Estimates for ideal, clean interfaces

We ran ML-estimated r2SCAN+rVV10 on the hexagonal Nb5N6(0001)/B2 NdHg(111) interface and found that its work of separation is 2.83 J/m².
We ran ML-estimated r2SCAN+rVV10 on the rhombohedral LiPb(11-20)/rhombohedral aluminum fluoride (11-20) interface (remark: this method failed a lab check: work of separation) and found that its work of separation is 0.72 J/m².
We ran ML-estimated r2SCAN+rVV10 on the rhombohedral LiPb(10-11)/cubic boron nitride (100) interface (remark: this method failed a lab check: work of separation) and found that its work of separation is 2.61 J/m².
We ran ML-estimated r2SCAN+rVV10 on the cubic rubidium auride (110)/tetragonal K2MgH4(001) interface and found that its work of separation is 0.33 J/m².